Rough figures, taken from calculations and perturbed at random

crystal	space group	system	theory	ΔE_m for migration in the (0 0 1) plane [eV]
SiC	P6₃mc	vacancy-assisted diffusion of substitutional Te on Si sites, 4H, charge state +1, unpaired electrons: 1	approximate r²SCAN	5.86